README: all listed values are machine-learned estimates of what the stated method would give and should not be cited as calculations or measurements. Some random noise has been added.

As for a vacancy whose nearest neighbours include three P and one In in diamond-cubic Ge (Fd-3m), the cluster binding energy (isolated neutral vacancy and dopants minus the neutral cluster) with ML-HSE06 comes out at about 5.0 eV.
Evaluating the full dissociation energy (cost of separating the cluster into a vacancy and individual dopants, all neutral) for the Mg2ZnV cluster in diamond-cubic Ge (Fd-3m) with ML-HSE06 gives about 3.9 eV.
If ML-HSE06 is used for a defect pair of a Be atom occupying a Si lattice site and a S atom occupying a Si lattice site (Be_{Si}–S_{Si}) in zinc-blende Si₀.₅Ge₀.₅ (modeled as an ordered alloy), the resulting binding energy (positive if they attract) (between neutral defects) is about 2.2 eV.
The ML-HSE06 number for the incremental binding energy (separate cluster and interstitial minus the combined complex, all neutral) of the Na_i defect bound to a monovacancy with four Sb substituted in its first shell in elemental silicon (Si) is 1.1 eV.
This section concerns an interstitial Zn atom bound to the vacancy-dopant cluster P3V in Ge (remark: all defects neutral), whose binding energy of the added interstitial in ML-HSE06 is about 4.3 eV.
For B on Ge's site next to interstitial H in zinc-blende SiGe (F-43m, an ordered alloy), we find the ML-HSE06 binding energy (positive if they attract) (between neutral defects) to be 1.6 eV.
The ML-HSE06 functional places the cumulative binding energy for a vacant site bordered by two Sn and two N in substitutional positions in diamond cubic Si (Fd-3m) (remark: all defects neutral) at 6.0 eV.
